Estimates, from a fitted model

# ML-estimated volume per atom [Å³/atom]; ML-estimated Young's modulus [GPa]
FeCuSnW2S10 is 20.7 60
Ag3Rb2F is 26.6 29
YbGe2Cu (Cmcm, orthorhombic) is 18.23 100
Cr4Al9GdTe6 is 21.1 90
Ga6Nb2Cs13As10 is 35.4 25
Mg2SrF6 is 13.12 90
BaNi5C9O2Br2F2 is 16.76 47
Mg4Nb2TeO10 is 11.73 170
HgH6Pb6Br2NO is 20.3 25
Cs0.02Rb1.98SnAs2S6 is 26.9 30
SnAg2SrSe4 is 26.5 37
SW2Cl8 is 25.7 20
CrLiO4Sn is 10.81 180
V3H8Cs2Te8 is 24.7 21
Be0.8Zn0.2Au is 13.36 120
Rb1.8K0.2ZrF6 is 17.26 34
Ir3Ga2H6O12 is 8.98 140
Nb3Na5O3F14 (Pmn2_1, orthorhombic) is 14.08 52
GaCsRb2F6 is 19.08 37
Yb2Ge3Rh3 is 17.15 140
NiV is 12.13 220
AlMgSiS is 19.53 90
TaCsGeO5 (C2/c, monoclinic) is 16.04 120
Y4H8C3 is 10.74 120
Au4Cu4Gd3 is 18.26 90
Cu3Sc4NdO12 is 10.88 200
Zr5Si3N is 16.81 260
Rb3TeCO4F3 is 17.87 30
Na2CaC2O4 is 13.96 47
Fe2PdO2F2 is 11.74 110
GeO7TiY2 is 11.85 220
Ag3O2Tl is 17.80 29